# Surrogate-model predictions for real and hypothetical materials

| Crystal | Symmetry | Method | Resistivity ρ at 300 K [uOhm cm] |
|---|---|---|---|
| Cr₃Ge | P321 | ML-r²SCAN | 89 |
| W₃Pd₂N | P4₁32 | ML-r²SCAN | 91 |
| Na2La2Th5 | P-3m1 | ML-PBEsol+SOC | 93 |
| RuGa₂ | I4/mcm | ML-r²SCAN | 29.6 |
| HfZrTiMo₃ | P6̄m2 | ML-GGA-PBEsol | 43.0 |
| TiGa₄Bi₃AsP | Pmmm | ML-r²SCAN | 45.4 |
| MgSb₅O₈ | R3̄m | ML-r²SCAN | 97 |
| SmNiSb₂ | P4/nmm | ML-r²SCAN | 47 |
| PdB₃ | C2/m | ML-r²SCAN | 27.2 |
| BaSr₇In₁₂Sb₄Pd₁₆ | P4̄m2 | ML-r²SCAN | 39.4 |
| La₂SeGa | R3m | ML-r²SCAN | 97 |
| Zr₃TaCo₄ | P1 | ML-PBEsol+SOC | 90 |
| Hf3ZrZn4 | Pm-3m | ML-GGA-PBEsol | 34.7 |
| Fe₂NiB | I4̄ | ML-GGA-PBEsol | 40.4 |
| BaLa₃Cu₂Si₈Ag₆ | I4/mmm | ML-PBEsol+SOC | 27.8 |
| Ta₆B₄C₅ | P3̄m1 | ML-r²SCAN | 25.7 |